Calculated results with some random noise added

* monoclinic HfO2, complex of Sc in place of one Hf atom and a W_Hf substitution: approximate HSE06 defect-pair binding energy for Sc_Hf(-1) + W_Hf(+1) → Sc_Hf–W_Hf(0) 0.1 eV
* 3C-SiC, single B atom replacing C and an empty Si lattice site on neighbouring sites: approximate HSE06 (remark: B_C–v_Si(-1) can rearrange into a lower defect; v_Si can rearrange into a lower defect) binding energy of the complex formed via B_C(-1) + v_Si(0) → B_C–v_Si(-1) 1 eV